The numbers that follow are not calculations or measurements: all are machine-learned estimates of what the specified method would give. Some random noise has been added.

The association energy (isolated defects minus complex) for neutral pair from neutral constituents that ML-estimated HSE06 assigns to a carbon–carbon defect pair (C_B–C_i) in h-BN is 3.08 eV.
For the vacancy-iron pair (V_Zn–Fe_Zn) in zinc-blende ZnS, we find the ML-estimated HSE06 binding energy (positive means attraction) for neutral pair from neutral constituents to be 3.67 eV.
The short answer is that the ML-estimated HSE06 pairing energy for neutral pair from neutral constituents (energy cost of separating the pair) for the As_Hf–B_Hf pair in ferroelectric orthorhombic hafnium(IV) oxide is 4.2 eV.
Note that the ML-estimated HSE06 complex binding energy (neutral defects, positive means attraction) for a P-for-Te substitution paired with Pt in an interstitial position in cubic TeZn (F4̄3m, cubic) is about 1.72 eV.
In the case of a defect pair of a gold interstitial defect and a palladium interstitial defect (Au_i–Pd_i) in 2H-tungsten diselenide (P63/mmc), the pairing energy (neutral defects, positive = bound) from ML-estimated HSE06 is about 1.0 eV.
Based on ML-estimated HSE06, the binding energy (positive if they attract) (between neutral defects) for the Mn$_{La}$-P$_{Al}$ complex in rhombohedral LAO is estimated at about 1.6 eV.
The Eb for neutral pair from neutral constituents (positive = bound) obtained with ML-estimated HSE06 for an arsenic-for-carbon substitution neighboring a phosphorus-for-carbon substitution in 4H-silicon carbide is 0.62 eV.
This section concerns the V(Y)-Mg(Y) complex in C-type Y2O3, whose binding energy (neutral defects, > 0 is attractive) in ML-estimated HSE06 is about -1.1 eV.
ML-estimated HSE06 puts the binding energy (energy released when two neutral defects form a neutral pair) for the zinc adatom and one hafnium atom in place of a host W atom on neighbouring sites in WS$_2$ monolayer at about 2.1 eV.
This section concerns a defect pair in MoTe$_2$ monolayer with a single scandium adatom next to an extra nitrogen atom on the monolayer, whose association energy (energy released on pairing, with all species neutral) in ML-estimated HSE06 is 1.43 eV.
